β-AlIn₀.₂₅Ga₀.₇₅O₃/β-Al₀.₂₅In₀.₂₅Ga₁.₅O₃ heterojunction on a (001) β-AlIn₀.₅Ga₀.₅O₃ substrate by an ML model of a dielectric-dependent hybrid+SOC (remark: this method failed a lab check) -> band offset VBM(first layer) − VBM(second layer) -0.14 eV
PbTiO₃/LaAlO₃ heterojunction on a (001) SrTiO₃ substrate by an ML model of a dielectric-dependent hybrid+SOC (remark: this method failed a lab check) -> band offset VBM(first layer) − VBM(second layer) 1.17 eV
β-Al₁.₂₅In₀.₂₅Ga₀.₅O₃/β-Al₀.₇₅In₀.₅Ga₀.₇₅O₃ heterojunction on a (001) β-Ga₂O₃ substrate by an ML model of a dielectric-dependent hybrid+SOC (remark: this method failed a lab check) -> band offset VBM(first layer) − VBM(second layer) -0.34 eV
PbTiO₃/Sr₀.₅Pb₀.₅SnO₃ heterojunction on a (001) SrTiO₃ substrate by an ML model of a dielectric-dependent hybrid+SOC (remark: this method failed a lab check) -> band offset VBM(first layer) − VBM(second layer) 0.53 eV
β-Al₀.₂₅In₀.₂₅Ga₁.₅O₃/β-(Al₀.₆₂₅Ga₀.₃₇₅)₂O₃ heterojunction on a (001) β-Ga₂O₃ substrate by an ML model of a dielectric-dependent hybrid+SOC (remark: this method failed a lab check) -> band offset VBM(first layer) − VBM(second layer) 0.20 eV
LaScO₃/PbSnO₃ heterojunction on a (001) Sr₀.₅Pb₀.₅SnO₃ substrate by an ML model of a dielectric-dependent hybrid+SOC (remark: this method failed a lab check) -> band offset VBM(first layer) − VBM(second layer) -0.61 eV
SrZr₀.₇₅Ti₀.₂₅O₃/Ba₀.₅Pb₀.₅HfO₃ heterojunction on a (001) NdGaO₃ substrate by an ML model of a dielectric-dependent hybrid+SOC (remark: this method failed a lab check) -> band offset VBM(first layer) − VBM(second layer) -0.89 eV
SrZr₀.₇₅Sn₀.₂₅O₃/Sr₀.₅Pb₀.₅Zr₀.₅Ge₀.₅O₃ heterojunction on a (001) La₀.₅Bi₀.₅Al₀.₅Sc₀.₅O₃ substrate by an ML model of a dielectric-dependent hybrid+SOC (remark: this method failed a lab check) -> band offset VBM(first layer) − VBM(second layer) -1.32 eV